Compound & Space group & Theory & C$_{33}$ [GPa] \\
\hline
Ba$_{2}$O$_{4}$V & P2$_{1}$/c, #14 & ML-r2SCAN+U & 118 \\